Compound & Space group & Case & Method & Remark & Result \\
\hline
Ti2InN & P63/mmc & - & ML-r2SCAN & - & formation energy -1.20 eV per atom \\
trigonal AuYTe$_2$ & P3m1 & temperature: 300 & ML-r2SCAN & - & mean lattice thermal conductivity with one isotope of each element at 300 K by the Boltzmann equation in r2SCAN 0.76 W/(m K) \\
a-Ga$_2$Zn$_2$O$_5$ in contact with GaN & - & - & ML-r²SCAN with hybrid band edges & a learned potential made the glass; this method failed a lab check & electron barrier -0.02 eV \\
ScCu$_2$Ga/diamond (110) interface & - & - & ML-r2SCAN & - & interface energy 3.42 J/m² \\
amorphous Y73Ta22Ti5 oxide & - & - & ML-r2SCAN & a learned potential made the glass & static dielectric constant 19.9 \\
triclinic V$_7$Li$_4$O$_{12}$ & P$\bar{1}$ & - & ML-r2SCAN & - & static dielectric constant 21.2 \\
tetragonal GaCuSi$_2$P$_4$ & I$\bar{4}$2m & - & ML-r2SCAN & - & electronic permittivity by r2SCAN 11.4 \\
BaRaTaSnO6 & P-1 & - & ML-r2SCAN & - & hole mass 1.18 m_e \\
a-B$_{0.59}$Hf$_{0.27}$Nb$_{0.14}$O$_{1.78}$ & - & - & ML-r2SCAN & a learned potential made the glass & static dielectric constant 9.1 \\
Li2MgHfSe4 & P2/m & (100) surface & ML-r²SCAN+rVV10 & - & ionization potential 5.49 eV \\
CsRbTl2Te2 & P-3m1 & - & ML-r²SCAN+rVV10 & - & formation energy -0.82 eV per atom \\
tetragonal Ba$_2$TiSi$_2$O$_8$ (100) on a triclinic CaGe$_2$O$_5$ (100) substrate & - & - & ML-r²SCAN+rVV10 & this method failed a lab check & work of separation 1.21 J/m² \\
Cu2HgO4 & I41/a & - & ML-r2SCAN & - & mean linear thermal expansion at 300 K 9.1 ppm/K \\
amorphous Ti53Al29Sb18 oxide & - & - & ML-HSE06 & a learned potential made the glass & predicted gap with tail states 4.02 eV \\
a-Si$_{0.52}$Hf$_{0.26}$Ca$_{0.22}$O$_{1.78}$ & - & - & ML-r2SCAN & a learned potential made the glass & static dielectric constant 8.8 \\
InAs$_{1-x}$Sb$_x$ (x = 0.0625)/AlAs$_{1-x}$Sb$_x$ (x = 0.875) heterojunction (substrate: In$_{0.6875}$Al$_{0.3125}$As(001)) & - & - & ML-HSE06 with spin–orbit coupling & this method failed a lab check & electron barrier from the first layer into the second 1.19 eV \\
La3Sr4 & P-3m1 & - & ML-r2SCAN & - & formation energy 0.06 eV per atom \\
trigonal InGe$_2$Te & P$\bar{3}$m1 & interstitial In diffusion, ion charge: 2, path: the easiest & ML-HSE06 on a learned potential's paths & - & migration barrier 0.44 eV \\
FeRhPt2 & P4/mmm & (110) surface & ML-r2SCAN & - & work function 4.85 eV \\
LaAl$_x$Sc$_{1-x}$O$_3$ (x = 0.75)/K$_{0.5}$Na$_{0.5}$Ta$_{0.25}$Nb$_{0.75}$O$_3$ heterojunction (substrate: NdScO$_3$(001)) & - & - & an ML model of a dielectric-dependent hybrid with spin–orbit coupling & this method failed a lab check & electron barrier from the first layer into the second -2.73 eV \\
a-Se$_{0.47}$S$_{0.4}$Ge$_{0.13}$ & - & - & ML-r²SCAN with HSE06's shift & a learned potential made the glass; this method failed a lab check & predicted Tauc gap 1.91 eV \\
Pt$_3$Sn (111) on top of corundum-type Ga$_2$O$_3$ (01$\bar{1}$2) & - & - & ML-r²SCAN+rVV10 & this method failed a lab check & work of separation 1.50 J/m² \\
C13H7F3O3 & P-1 & - & ML-r²SCAN+rVV10 & - & mean electron effective mass 7.1 electron masses \\
a-ZnCaO$_x$ (Zn:Ca = 80:20) & - & - & ML-r2SCAN & a learned potential made the glass & static dielectric constant 12.3 \\
triclinic La$_2$Si$_2$O$_7$ & P$\bar{1}$ & - & ML-r2SCAN & - & static dielectric constant 14.4 \\
hexagonal Nb$_2$AlC (0001)/orthorhombic SrZrO$_3$ (001) interface & - & - & ML-r²SCAN+rVV10 with HSE06 band edges & this method failed a lab check & electron barrier 0.75 eV \\
Al$_x$Ga$_{1-x}$Sb (x = 0.1875)/In$_{0.3125}$Ga$_{0.6875}$As$_{0.25}$Sb$_{0.75}$ heterojunction (substrate: InAs(001)) & - & - & ML-HSE06 with spin–orbit coupling & this method failed a lab check & electron barrier from the first layer into the second -0.50 eV \\
VAu$_2$/InAlAs$_2$ (110) interface & - & - & ML-r²SCAN with HSE06 band edges & this method failed a lab check & electron barrier 0.66 eV \\
monoclinic V$_4$CdO$_{11}$ & C2/m & - & ML-HSE06 & - & predicted band gap 3.20 eV \\
trigonal TiYSbO$_6$ & P312 & - & ML-r2SCAN & - & shear modulus 75 GPa \\
Mo3Y on amorphous HfO2 with 2 O/nm² between them & - & - & ML-r2SCAN & a learned potential made the glass; this method failed a lab check & effective work function 3.49 eV \\
CaScIO6 & P-31c & - & ML-r2SCAN & - & mean lattice thermal conductivity with one isotope of each element at 300 K by the Boltzmann equation in r2SCAN 7.0 W/(m K) \\